{"formula": "Y2Au3GaGe4", "sg": "P-4m2", "xc": "ML-r2SCAN", "average interband ε₂ between 800 and 2500 nm": 41.4}
{"formula": "Cu2PS3", "sg": "Imm2", "xc": "ML-r2SCAN", "average interband ε₂ between 800 and 2500 nm": 3.3}